1. YVO<sub>4</sub> (yttrium vanadium oxide) (P2<sub>1</sub>2<sub>1</sub>2, #18): ML-DFT (r2SCAN) (remark: without LO-TO splitting) maximum zone-center phonon frequency (no LO-TO splitting) 916 1/cm
2. Pnma ScAlO3(001) on F-43m NbRuSb(110): ML-r2SCAN+rVV10 with HSE06 band edges band offset VBM(film) − VBM(substrate) -3.57 eV
3. BaBe<sub>3</sub>O<sub>4</sub> (barium beryllium oxide) (P6<sub>3</sub>22, #182), (10-10)-oriented surface, from the bulk band edges: ML-DFT (r2SCAN) ionization potential 4.96 eV
4. Cr on AlN(0001): ML-r2SCAN with HSE06 band edges (remark: this method failed a lab check) electron Schottky barrier 2.93 eV
5. InSb/a-Al<sub>0.5</sub>Si<sub>0.5</sub>N<sub>1.17</sub> interface: ML-r2SCAN with hybrid band edges (remark: a learned potential made the glass; this method failed a lab check) electron tunneling barrier 2.79 eV
6. AgYBaTeSe<sub>2</sub> (Cmcm, #63): ML-r2SCAN+rVV10 bulk modulus K 45.3 GPa
7. C (P63/mmc), dilute Zr solute: ML-r2SCAN+rVV10 solution energy E<sub>sol</sub> (elemental solute reference) 5.09 eV
8. Cs2KB3As4H18N2 (I-4): ML-r2SCAN+rVV10 m<sub>e</sub>* 0.91 m₀